Values estimated by a neural network for materials that may not exist (not simulated directly):

[ML-r2SCAN] Rh4Zn (I4/m): formation energy = -0.12 eV/atom
[ML-r2SCAN] LuDyO2S (#156): formation energy = -3.51 eV/atom
[ML-r2SCAN] CaAu8Al4 (P312): formation energy = -0.46 eV/atom
[ML-r2SCAN] K2VSbSe2S3 (P21): formation energy = -0.99 eV/atom
[ML-r2SCAN+rVV10] Na2Ga2Po3Se (C2): formation energy = -0.60 eV/atom
[ML-r2SCAN+rVV10] Sr6Ba12Sb3As2P4I9 (#2): formation energy = -1.69 eV/atom
[ML-r2SCAN] CoAl3TiSi2 (#139): formation energy = -0.37 eV/atom
[ML-r2SCANh] Bi7Ge16SbO44 (#1): formation energy = -1.66 eV/atom